Output of a DFT surrogate for real and hypothetical materials (not first-principles results).

ML-r²SCAN+U predicts that orthorhombic Mn2SiO4 (space group Pnma) (temp. 300 K) has a frequency below which heat is carried (90%) of 179 cm-1.
ML-r2SCAN meta-GGA predicts that orthorhombic BaMoON2 (space group C2221) (temp. 300 K) has a frequency below which heat is carried (90%) of 335 cm-1.
ML-r²SCAN+rVV10 predicts that trigonal GaInPSe (space group P3m1) (temp. 300 K) has a frequency below which heat is carried (90%) of 98 cm-1.
ML-r²SCAN+rVV10 predicts that hexagonal NaBaP (space group P-62m) (temp. 300 K) has a frequency below which heat is carried (90%) of 118 cm-1.
ML-r²SCAN+U gives rhombohedral YIrF6 (space group R-3) (temp. 300 K) a frequency below which heat is carried (90%) of 145 cm-1.
ML-r²SCAN+rVV10 predicts that SrSeS2 (space group P-421m) (at 300 K) has a frequency below which heat is carried (90%) of 110 cm-1.
ML-r2SCAN meta-GGA gives cubic CsAlO2 (space group Fd-3m) (temp. 300 K) a frequency below which heat is carried (90%) of 457 cm-1.
ML-r2SCAN meta-GGA predicts that K3Ga3GeP6S23 (space group C2) (at 300 K) has a frequency below which heat is carried (90%) of 175 cm-1.
ML-r²SCAN+rVV10 gives rhombohedral LiMoAsS (space group R3m) (temp. 300 K) a frequency below which heat is carried (90%) of 168 cm-1.
ML-r2SCAN meta-GGA predicts that monoclinic Ca2CuRh3O8 (space group Cm) (temp. 300 K) has a frequency below which heat is carried (90%) of 159 cm-1.
ML-r2SCAN meta-GGA predicts that orthorhombic NaTbO2 (space group Pnma) (temp. 300 K) has a frequency below which heat is carried (90%) of 176 cm-1.
ML-r²SCAN+rVV10 gives rhombohedral ordered Al0.5In1.5Te1.5Se0.375S1.125 (space group R3m) (temp. 300 K) a frequency below which heat is carried (90%) of 56.4 cm-1.
ML-r2SCAN meta-GGA predicts that orthorhombic Ba8Hf3Sb4O24 (space group Cmme) (temp. 300 K) has a frequency below which heat is carried (90%) of 233 cm-1.
ML-r2SCAN meta-GGA gives cubic Ba2PtHfO6 (space group Fm-3m) (temp. 300 K) a frequency below which heat is carried (90%) of 205 cm-1.
ML-r2SCAN meta-GGA gives triclinic Mg18Ta3SiW3S26 (space group P-1) (temp. 300 K) a frequency below which heat is carried (90%) of 128 cm-1.
ML-r2SCAN meta-GGA predicts that trigonal Sr2MgBeTeO7 (space group P3) (temp. 300 K) has a frequency below which heat is carried (90%) of 175 cm-1.
ML-r²SCAN+rVV10 predicts that monoclinic Sr2Nd2O2S3 (space group C2/m) (temp. 300 K) has a frequency below which heat is carried (90%) of 135 cm-1.
ML-r²SCAN+U predicts that orthorhombic Mg3Mn2Cr4W3O22 (space group Pca21) (temp. 300 K) has a frequency below which heat is carried (90%) of 161 cm-1.
ML-r2SCAN meta-GGA predicts that hexagonal Ga5Ge3N (space group P63mc) (temp. 300 K) has a frequency below which heat is carried (90%) of 118 cm-1.
ML-r²SCAN+U predicts that hexagonal Na6BeO4 (space group P63mc) (temp. 300 K) has a frequency below which heat is carried (90%) of 197 cm-1.
ML-r2SCAN meta-GGA gives triclinic TmMoO4Cl (space group P-1) (temp. 300 K) a frequency below which heat is carried (90%) of 188 cm-1.
ML-r2SCAN meta-GGA gives monoclinic Li4Sr3Sn2N6 (space group C2/m) (temp. 300 K) a frequency below which heat is carried (90%) of 238 cm-1.
ML-r2SCAN meta-GGA gives orthorhombic SrTm2Se4 (space group Pnma) (temp. 300 K) a frequency below which heat is carried (90%) of 102 cm-1.
ML-r²SCAN+U gives monoclinic Cs2PuO2F4 (space group C2/m) (temp. 300 K) a frequency below which heat is carried (90%) of 137 cm-1.
ML-r2SCAN meta-GGA predicts that Ba3Cu3Sc4O12 (space group I4/mcm) (at 300 K) has a frequency below which heat is carried (90%) of 318 cm-1.
ML-r²SCAN+U+rVV10 gives rhombohedral CaTiCl6 (space group R-3) (temp. 300 K) a frequency below which heat is carried (90%) of 170 cm-1.
ML-r2SCAN meta-GGA gives orthorhombic La2Al5Zn3Ge3N13 (space group Pna21) (temp. 300 K) a frequency below which heat is carried (90%) of 176 cm-1.
ML-r²SCAN+rVV10 gives triclinic LiBi3S5 (space group P-1) (temp. 300 K) a frequency below which heat is carried (90%) of 133 cm-1.
ML-r2SCAN meta-GGA gives monoclinic Mg5CaO6 (space group C2/m) (temp. 300 K) a frequency below which heat is carried (90%) of 337 cm-1.
ML-r2SCAN meta-GGA gives tetragonal Ba3SnO5 (space group I4/mcm) (temp. 300 K) a frequency below which heat is carried (90%) of 309 cm-1.
ML-r²SCAN+rVV10 gives C15H13NO2 (space group P-1) (at 300 K) a frequency below which heat is carried (90%) of 140 cm-1.
ML-r2SCAN meta-GGA predicts that GeCl2 (space group Pbca) (at 300 K) has a frequency below which heat is carried (90%) of 106 cm-1.